Estimates, from a fitted model

# ML-estimated heat of formation [eV atom⁻¹]
Bi2Se2.21Te0.79: -0.26
Sr2MgN2: -0.76
Dy2Sc6Nb2Te3O14: -3.21
AgSnCl5: -0.99
Nb3Rh0.25Au0.75: -0.15
BrErO: -3.28
Ga3O4: -2.24
TeI2: -0.09
Rb2NaGaF6: -3.12
Ge2Au: 0.01
Cu3Bi2: 0.07
Co2H2O5Si: -1.80
Ho2Sn4O11: -2.60
EuTa7O19: -3.15
Sr6S2Cl4: -2.30
Co2PdGa: -0.29